Calculated results with some random noise added

## 4H-SiC, defect pair of a vanadium substitutional on Si and the F interstitial
approximate hybrid DFT (HSE06) results
(2+/1+) defect level above the top of the valence band: 0.29 eV

## diamond-cubic Ge (space group Fd-3m), vacancy–F complex (V_Ge–F_i)
approximate hybrid DFT (HSE06) results
(0/1−) defect level above the top of the valence band: 0.94 eV